Estimates for ideal, clean interfaces

TaN-terminated ε-Fe2N-structured Ta2N(−12−11) with a Mg(0001) overlayer | ML-estimated r2SCAN+rVV10 (remark: this method has passed no lab check, and failed one on pairs that react) | ideal work of separation 2.54 J/m²
TaB2(10-11) [P6/mmm]/AlTi4N3(0001) [P6_3/mmc] | ML-estimated r2SCAN+rVV10 | ideal work of separation 4.85 J/m²
P213 CoSi(100) on P63/mmc Zn(0001) | ML-estimated r2SCAN+rVV10 | ideal work of separation 2.23 J/m²
YSi(001) [Cmcm]/BeTe(110) [F-43m] | ML-estimated r2SCAN+rVV10 (remark: this method failed a lab check: work of separation) | ideal work of separation 0.78 J/m²
fluorite-structured ThO2(111) with a Ca(111) overlayer | ML-estimated r2SCAN+rVV10 (remark: this method failed a lab check: a work of adhesion's change between two substrates) | ideal work of separation 0.98 J/m²
SrPd2(100) [Fd-3m]/AgBr(100) [Fm-3m] | ML-estimated r2SCAN+rVV10 (remark: this method failed a lab check: work of separation) | ideal work of separation 1.71 J/m²
ZrTe2(0001) [P-3m1]/YSi(001) [Cmcm] | ML-estimated r2SCAN+rVV10 | ideal work of separation 0.9 J/m²
C2/c V2Se9(110) on I-4 Cu2ZnSnSe4(001) | ML-estimated r2SCAN+rVV10 | ideal work of separation 0.57 J/m²
Sr2Ru3O10(100) [C2/m]/InGaO3(0001) [P6_3/mmc] | ML-estimated r2SCAN+rVV10 (remark: this method failed a lab check: work of separation) | ideal work of separation 1.05 J/m²
NdSe(100) [Fm-3m]/In(101) [I4/mmm] | ML-estimated r2SCAN+rVV10 | ideal work of separation 1.08 J/m²
Fm-3m ErSb(100) on Pm-3m Ti3AlC(100) | ML-estimated r2SCAN+rVV10 | ideal work of separation 2.97 J/m²
TiIr3(111) [Pm-3m]/YCrO3(110) [Pnma] | ML-estimated r2SCAN+rVV10 (remark: this method failed a lab check: work of separation) | ideal work of separation 2.27 J/m²
AlGaAs2(001) [P-4m2] [zincblende (100)]/Si(100) [Fd-3m] | ML-estimated r2SCAN+rVV10 | ideal work of separation 1.57 J/m²
Ru(0001) on GaN(11−20) (wurtzite structure) | ML-estimated r2SCAN+rVV10 (remark: this method failed its lab check) | ideal work of separation 2.53 J/m²
Zr3AlN(001) [Cmcm]/K3P(10-10) [P6_3/mmc] | ML-estimated r2SCAN+rVV10 (remark: this method failed a lab check: work of separation) | ideal work of separation 1.2 J/m²
rock salt-structured BaO(001) with a Sc(0001) overlayer | ML-estimated r2SCAN+rVV10 (remark: this method failed a lab check: a work of adhesion's change between two substrates) | ideal work of separation 1.33 J/m²